compound & space group & system & functional & remark & result \\
\hline
RaMn(PO4)2 & C2/m & - & ML-r2SCAN+U & - & effective mass of electrons 13.4 m₀ \\
Pb(001) on TiN(110) (rock salt structure) & - & - & ML-r2SCAN+rVV10 & this method failed a lab check & work of separation (WoS) 1.54 J/m2 \\
GdSi2 contact on AlN (000-1) & - & - & ML-r²SCAN & - & γ_int 1.22 J/m2 \\
amorphous Sb18Se39Te43 & - & - & an ML model of a learned potential & - & mass density (ρ) 5.43 g/cm³ \\
Bi2In2Te3Se3 & R3m & - & ML-r²SCAN & - & r2SCAN high-frequency relative permittivity 15.2 \\
CsAlInHgSe4 (001) & P-1 & - & ML-r2SCAN+rVV10 & - & surface energy 0.23 J/m2 \\
ZnWO4 (010) (wolframite structure) covered by Pt (111) & - & - & ML-r2SCAN+rVV10 with HSE06 band edges & - & electron injection barrier 1.29 eV \\
Na24Er7YBr48 & P-1 & - & ML-DD-RSH-CAM with spin-orbit coupling & 4f levels left out & predicted VBM–CBM gap 7.04 eV \\
ZnS0.3125Se0.5Te0.1875/In0.25Al0.4375Ga0.3125As0.875P0.125 heterojunction, pseudomorphic on GaAs(110) & - & - & ML-HSE06 with spin–orbit coupling & this method failed a lab check & ΔE_v (ZnS0.3125Se0.5Te0.1875 relative to In0.25Al0.4375Ga0.3125As0.875P0.125) -0.59 eV \\
TiNiPd6 (112) & P4/mmm & - & ML-r²SCAN & - & O adsorption energy (r2SCAN) -0.56 eV \\
Zr3OsC4 & Pmmm & - & ML-r2SCAN, quasi-harmonic to first order & - & mean linear thermal expansion coefficient at room temperature from r2SCAN 6.0 ppm/°C \\
Zn3TeSe2 & Cc & zinc-site chromium (CrZn) & ML-r2SCAN+rVV10 with HSE06 band edges & further charges may be stable & acceptor level (0/−1) above E_v 1.75 eV \\
HgCdS2 (110) & P-4m2 & - & ML-RPBE & - & S adsorption energy (RPBE) 0.94 eV \\
NaCa3Gd(PO4)3F & P-3 & - & ML-HSE & - & predicted VBM–CBM gap 7.04 eV \\
AlPNF5 & P-1 & - & ML-r2SCAN+rVV10 & - & hole effective mass 6.6 m₀ \\
Ba3Sr2Ir & C2/c & - & ML-r2SCAN+rVV10 & - & bulk modulus B_0 12.6 GPa \\